O₄WZn₂ (Imma) was studied in ML-DFT-HSE06, where its sub-gap reflectivity R equals 0.15. Within ML-DFT-HSE06, MoNbO₆Ta (P4₂nm) is found to have a sub-gap reflectivity R of 0.21. Within ML-r2SCAN and HSE06, AlF₇Ni (P2₁/c) is found to have a sub-gap reflectivity R of 0.056. FMgO₃P (P1̄) was studied in ML-r2SCAN+U and HSE06, where its sub-gap reflectivity R equals 0.041.